Machine-learning estimates for materials that may not exist

With ML-r2SCAN, we obtain for K₂PtN₂ [P3̄m1, no. 164] (absolute temperature 300 K) a median lifetime (heat carriers) of 6.3 ps.
With ML-r2SCAN, we obtain for Ca₂LaZrO₆ [Fm3̄m, no. 225] an interband ε2 (5 eV) of 1.09.
With ML-r2SCAN, we obtain for CuNiS2 [P-3m1] a size of the spin polarisation at Fermi level of 0.8 %.
With ML-r2SCAN, we obtain for CaZn₂GaSi [Imm2, no. 44] an interband ε2 (1 eV) of 14.0.
Calculations on Zr₆S₄P [Cmcm, no. 63] with ML-r2SCAN yield an absorption of a small sphere in water (700 to 1350 nm) of 4.44 μm²/μm³.
With ML-r2SCAN, we obtain for Sr₂InCu₅Sn₇ [P3, no. 143] a width of hyperbolic range of 0.000 eV.
Calculations on TbCoSb [F4̄3m, no. 216] with ML-r2SCAN yield a hydrostatic bulk modulus of 85 GPa.
Calculations on Zr₂Ba₁₂Ge₇ [Cm, no. 8] with ML-r2SCAN yield a daylight through a 10 nm film of 30.2 %.
With ML-r2SCAN, we obtain for Sr₄Ni₂In₃ [C2/m, no. 12] a resistivity times mean free path along best axis of 19.6 ×10⁻¹⁶ Ω m².
Calculations on Sc₂RhAl₈ [P4/mmm, no. 123] with ML-r2SCAN yield an interband ε2 (0.5 eV) of 29.2.
Calculations on Y2IrPd2Pt [Imma] with ML-r2SCAN yield a unscreened plasma energy of free electrons of 3.76 eV.
Calculations on N on O's site in YMo2SbO9 [C2/c] with ML-HSE06 (remark: further charges may be stable) yield a transition level below conduction band (0/-1) of 2.73 eV.